amorphous Sr$_{42}$Ni$_{35}$Hf$_{23}$ (at.%)
functional: ML-r2SCAN
remark: a learned potential made the glass
formation energy: -0.05 eV/atom

amorphous As$_{16}$Sb$_{14}$S$_{70}$ (at.%)
functional: ML-r2SCAN+rVV10
remark: a learned potential made the glass
formation energy: -0.05 eV/atom

amorphous Ti37La21C21Fe21 oxide
functional: ML-r2SCAN+rVV10
remark: a learned potential made the glass
formation energy: -3.00 eV/atom

amorphous Al$_{69}$Ti$_{11}$Ta$_{10}$Zr$_{10}$ (at.%)
functional: ML-r2SCAN
remark: a learned potential made the glass
formation energy: -0.16 eV/atom

amorphous (Ga$_2$O$_3$)$_{0.321}$(ZnO)$_{0.473}$(In$_2$O$_3$)$_{0.206}$
functional: ML-r2SCAN+rVV10
remark: a learned potential made the glass
formation energy: -1.82 eV/atom

amorphous (SnO$_2$)$_{0.63}$(TeO$_2$)$_{0.27}$(SiO$_2$)$_{0.1}$
functional: ML-r2SCAN+rVV10
remark: a learned potential made the glass
formation energy: -1.70 eV/atom

amorphous (Nb$_2$O$_5$)$_{0.664}$(GeO$_2$)$_{0.23}$(Ga$_2$O$_3$)$_{0.106}$
functional: ML-r2SCAN+rVV10
remark: a learned potential made the glass
formation energy: -2.63 eV/atom

amorphous Ge$_{0.61}$Lu$_{0.36}$Si$_{0.03}$O$_{1.149}$N$_{0.447}$
functional: ML-r2SCAN+rVV10
remark: a learned potential made the glass
formation energy: -2.01 eV/atom